According to ML-r2SCAN+rVV10, double-layer PdPS (remark: this method failed a lab check) has a work of adhesion (W_ad) of 0.440 J/m². According to ML-r2SCAN+rVV10, double-layer CrS₃ (remark: this method failed a lab check) has a work of adhesion (W_ad) of 0.326 J/m². According to ML-r2SCAN+rVV10, double-layer TaNbTe₃ (remark: this method failed a lab check) has a work of adhesion (W_ad) of 0.353 J/m². At the ML-r2SCAN+rVV10 level, bilayer Pt2Se3 (remark: this method failed a lab check) shows a work of adhesion (W_ad) of 0.422 J/m². According to ML-r2SCAN+rVV10, double-layer MnBr₂ (remark: this method failed a lab check) has a work of adhesion (W_ad) of 0.195 J/m². At the ML-r2SCAN+rVV10 level, double-layer ScCuV₂S₆ (remark: this method failed a lab check) shows a work of adhesion (W_ad) of 0.374 J/m². According to ML-r2SCAN+rVV10, bilayer Nb2STe4 (remark: this method failed a lab check) has a work of adhesion (W_ad) of 0.341 J/m². According to ML-r2SCAN+rVV10, bilayer HgCdAsCl (remark: this method failed a lab check) has a work of adhesion (W_ad) of 0.368 J/m². At the ML-r2SCAN+rVV10 level, double-layer LaGeI (remark: this method failed a lab check) shows a work of adhesion (W_ad) of 0.230 J/m². According to ML-r2SCAN+rVV10, double-layer Pt₃Se₂ (remark: this method failed a lab check) has a work of adhesion (W_ad) of 0.565 J/m². At the ML-r2SCAN+rVV10 level, bilayer TaS2Te3 (remark: this method failed a lab check) shows a work of adhesion (W_ad) of 0.318 J/m². According to ML-r2SCAN+rVV10, double-layer GeSeS (remark: this method failed a lab check) has a work of adhesion (W_ad) of 0.246 J/m².